| crystal | symmetry | theory | shear modulus [GPa] |
|---|---|---|---|
| CaSc2Rh2Se5 | Pma2 | ML-r²SCAN | 34.0 |
| Mn2RhPt | I4/mmm | ML-r²SCAN | 91 |